compound	symmetry	system	method	remark	result
CaHfO3/SrSn0.75Ti0.25O3 interface, strained to K0.5Ag0.5Ta0.75Sb0.25O3 (001)	-	-	an ML model of a dielectric-dependent hybrid with spin–orbit coupling	this method failed a lab check	hole barrier from CaHfO3 into SrSn0.75Ti0.25O3 0.10 eV
β′-TaRu (111) deposited on A15 Nb3Te (110)	-	-	ML-r2SCAN+rVV10	this method failed a lab check	work of separation 5.33 J/m2
NaLiCaI4	P21	-	ML-HSE06	-	predicted VBM–CBM gap 4.93 eV
YCdAsS	P3m1, #156	-	ML-r2SCAN	-	r2SCAN high-frequency relative permittivity 8.6
KNaZnGeTe2S2	P-1	-	ML-HSE06	-	predicted VBM–CBM gap 2.15 eV
intermetallic Mg14MnPd	Amm2, #38	-	ML-r2SCAN	-	ΔHf -0.05 eV atom⁻¹
cadmium zinc oxide (Cd5ZnO6)	C2/m, #12	-	ML-HSE06	-	ΔHf -1.08 eV atom⁻¹
non-crystalline Ca0.22In0.2Se0.58	-	-	ML-r2SCAN+rVV10	a learned potential made the glass	mass density 4.61 g/cm³
Cu (111) coating on PbF2 (111) (fluorite type)	-	-	ML-r2SCAN+rVV10	this method failed a lab check	work of separation 0.65 J/m2
La2WO6	P31c	at 300 K	ML-r2SCAN+U	-	kL (no isotope scattering) 1.81 W/m·K
O-terminated diamond (111) contacted by V3Sn	-	-	ML-r2SCAN	-	specific interfacial energy -5.17 J/m2
SnSb4Pd2Se8S3	Pba2, #32	-	ML-r2SCAN+rVV10	-	effective hole mass 1.02 mₑ